Estimates, from a fitted model

Each compound, then its ML-estimated c-axis length [nm]
Br6MnRb4 [R-3c, #167]: 1.309
CoHgNd2S5 [I4/mcm, #140]: 1.052
Ti2Al0.7Ga0.3C [P63/mmc, #194]: 1.695
MnFe0.4In0.6Ni2 [I4/mmm, #139]: 0.577
Er2MgSn2 [P4/mbm, #127]: 0.4373
Hg5Pd6 [P63/mcm, #193]: 0.4081
Ho0.1Sm0.9 [R-3m, #166]: 1.930
Rb3YbGe2O7 [P63/mcm]: 1.024
AgPtTb [P-62m, #189]: 0.4725
Ir5LaSc2Si2 [P4/mbm, #127]: 0.4100
LuPdSi [P-6m2, #187]: 0.4052
Y5S6 [P-31c]: 0.888
Os4PrSb6 [I-42m, #121]: 0.775
CuO4Tb2 [I4/mmm, #139]: 1.209
Pd0.4Sr0.6O [P42/mmc, #131]: 0.824
Ag6BrF3O7W2 [P3m1, #156]: 0.716